Rough figures, taken from calculations and perturbed at random.

In the approximate r2SCAN (VASP, unrelaxed) description of P_Ge on the film side of the a-Ti0.50(Si,Ge)0.50/Si0.5Ge0.5 contact (sample 4, site 6, neighbors: 7 Ti + 1 Ge + 1 Si), the energy of segregation from the bulk is -1.1 eV.
For a system consisting of sample 23 of silicon contacted by amorphous Ti0.50Si0.50 with the Si atom at site 1 of plane 1 (adjacent to 1 Ti and 4 Si) replaced by B, the approximate r2SCAN (VASP, relaxed, k points: 4) energy of segregation from the bulk is about -0.56 eV.
The approximate HSE06 (VASP, unrelaxed) data give the energy of segregation from the bulk for the tin atom replacing silicon at film site 22, with 8 titanium and 2 silicon neighbours, in wide sample 4 of an amorphous Ti0.50Si0.50 contact to silicon as about 0.37 eV.
Approximate HSE06 (VASP, unrelaxed, k points: 2) predicts the energy of segregation from the bulk for the a-Ti0.62(Si,Ge)0.38/Si0.5Ge0.5 junction (sample 4) with one Ge atom of the amorphous film (site 6, next to 7 Ti and 2 Si) replaced by S to be about -2.48 eV.
Method: approximate r2SCAN (VASP, relaxed); property: energy of segregation from the bulk; structure: sample 11 of silicon contacted by amorphous Ti0.50Si0.50 with the Si atom at site 1 of plane 2 (adjacent to 1 Ti and 4 Si) replaced by S; value: about -0.98 eV.
For reference, the approximate r2SCAN (VASP, relaxed, k points: 3) energy of segregation from the bulk for the Ge-site B impurity in the amorphous overlayer of the Ti0.50(Si,Ge)0.50/Si0.5Ge0.5 contact (wide sample #9, site #5, neighbors Ti ×2, Ge ×2, Si ×2) is -0.07 eV.
Checked the approximate r2SCAN (Ansatz, unrelaxed) energy of segregation from the bulk for the boron impurity occupying silicon site 1 in plane 3, surrounded by 4 Si, at an amorphous Ti0.50Si0.50 contact on silicon (sample 23) and got about -1.0 eV.
For the gallium impurity occupying silicon site 1 in plane 2, surrounded by 4 Si, at an amorphous Ti0.33Si0.67 contact on silicon (sample 2), the energy of segregation from the bulk expected from approximate r2SCAN (VASP, unrelaxed) is -0.5 eV.
With approximate HSE06 + SOC, the energy of segregation from the bulk for the gallium impurity occupying silicon site 3 in plane 2, surrounded by 4 Si, at an amorphous Zr0.50Si0.50 contact on silicon (sample 1) is -1.10 eV.
This section concerns the antimony impurity occupying germanium site 1 in plane 4, surrounded by 4 Ge, at an amorphous Ti0.50Ge0.50 contact on germanium (sample 1), whose energy of segregation from the bulk in approximate r2SCAN (VASP, relaxed) is -0.4 eV.
Approximate r2SCAN (VASP, relaxed) | the boron impurity occupying germanium site 5 in plane 2, surrounded by 3 Ge and 1 Si, at an amorphous Ti0.50(Si,Ge)0.50 contact on Si0.5Ge0.5 (wide sample 9) | energy of segregation from the bulk | 0.21 eV
Approximate HSE06 + SOC puts the energy of segregation from the bulk for Al_i in the a-Ti0.50Si0.50 layer of a contact to Si (site 1, coordination 2 Ti + 6 Si, wide sample #3) at about -0.6 eV.
The value we adopt for the approximate r2SCAN (VASP, relaxed) energy of segregation from the bulk of the Sb-on-Ge defect in atomic layer 4 (site 3, next to 1 Ge and 3 Si atoms) of the Si0.5Ge0.5/amorphous Ti0.50(Si,Ge)0.50 junction, sample 6 is -0.4 eV.
With the approximate r2SCAN (Ansatz, on VASP's structure) functional, the energy of segregation from the bulk for Ga for Si in plane 2 (site 3, with 1 Ti and 4 Si as neighbours) at a contact of amorphous Ti0.50Si0.50 on Si, sample 7 works out to -1.2 eV.
For the aluminum impurity occupying silicon site 1 in plane 2, surrounded by 4 Si, at an amorphous Mo0.33Si0.67 contact on silicon (sample 1), the energy of segregation from the bulk expected from approximate r2SCAN (VASP, relaxed, force limit: 0.01) is about -0.62 eV.
